Estimates, from a fitted model

# ML-estimated volume modulus [GPa]
Cs4P2Zn 16
MnNa2O3 90
LiCdCu2F7 61
CsHf3O3 120
NiS6Sr2Te 43
HgSb2Te4 35
F8TaY (P21/m, no. 11) 41
AlLiMgN2 130